# Output of a DFT surrogate (not first-principles results)

compound, space group, case, method, remark, ionisation energy [eV]
SbAsO3, Cc, (021) surface, ML-r2SCAN+rVV10, -, 5.9
B4GaP5, P2_1, (10-3) surface, ML-r2SCAN, -, 5.5
Tl4BiTe4AuS4, P2_1, (20-1) surface, ML-r2SCAN, -, 4.8
Er2Ag2O5, Pna21, (110) surface, ML-r2SCAN+U+rVV10, 4f levels left out, 5.0
AlMg8B3S12O50, Pmm2, (110) surface, ML-r2SCAN, -, 7.7
NbMoO4, C2/m, (311) surface, ML-r2SCAN, -, 4.9
BiInV2O7, Cc, (010) surface, ML-r2SCAN, -, 5.0
HgCr2O7, P32, (10-12) surface, ML-r2SCAN, -, 8.2
LuMgHf2O5N, P21, (101) surface, ML-r2SCAN, -, 5.3
MgPb4SeS4, I4/m, (001) surface, ML-r2SCAN+rVV10, -, 4.7
VAg2LiS4, I-4, (110) surface, ML-r2SCAN+rVV10, -, 6.1
ordered Cd0.5Mg0.5S, I-42d, (110) surface, ML-r2SCAN, -, 6.6
SrGeSeS2, Ima2, (010) surface, ML-r2SCAN+rVV10, -, 6.1
V2Cu5O8, P-1, (010) surface, ML-r2SCAN+rVV10, -, 5.6
Ir4Hf3Ba6K12O30, Pbam, (111) surface, ML-r2SCAN, -, 3.2
NbAlO3, C2/m, (100) surface, ML-r2SCAN, -, 4.5
WTeO6, I-43m, (110) surface, ML-r2SCAN, -, 8.4
CuMg2O3, Immm, (001) surface, ML-r2SCAN+U, -, 4.6
LiSbS2, Pnma, (001) surface, ML-r2SCAN+rVV10, -, 5.8
Pb2TeS, R-3m, (0001) surface, ML-r2SCAN, -, 4.7
GdPr5O8, P3m1, (01-12) surface, ML-r2SCAN, 4f levels left out, 2.7
Ba2SrAs2, P21/c, (011) surface, ML-r2SCAN+rVV10, -, 2.8
Ac6AsP5, C2/m, (10-1) surface, ML-r2SCAN, -, 3.8
SrSc2O4 (strontium scandate), Cmce, (100) surface, ML-r2SCAN, -, 5.2